Approximate values from a learned model

ML-r2SCAN+rVV10 gives WSe2 monolayer in contact with Hf(0001) an unrelaxed W_sep of 1.7 J/m2.